According to ML-r²SCAN+U on a learned potential's paths, interstitial Co (Co_i) diffusion in CoFeRhO4 in P4122 (ion charge: 2, path: the easiest) has a migration energy of 0.34 eV.
According to ML-r²SCAN+rVV10, the AgMg(110)/ruthenium diboride-type RuB2(210) interface (remark: this method failed a lab check) has a W_sep of 2.51 J/m².
At the ML-HSE level, the (10-1) surface of RaTa2O6 in C2/m (from the bulk band edges) shows an E_vac − E_VBM of 7.65 eV.
According to ML-r²SCAN, microcline (KAlSi3O8) has a ΔEf of -3.05 eV/atom.
According to ML-r²SCAN, a neutral C vacancy in CaC12 in P6/mmm (C-rich) has an E_f of 3.21 eV.
According to ML-HSE, BaZrSi3O9 in P-6c2 has a predicted energy gap of 6.44 eV.
According to ML-r²SCAN+rVV10 with HSE06 band edges, a Ho_Cd center in CdInPSe in R3m (remark: further charges may be stable; 4f levels left out) has a (1+/0) charge transition level above the VBM of 1.35 eV.
According to ML-HSE, a P_La center in LaP3N6 in Pa-3 (remark: further charges may be stable) has a (1+/0) charge transition level above the VBM of 0.99 eV.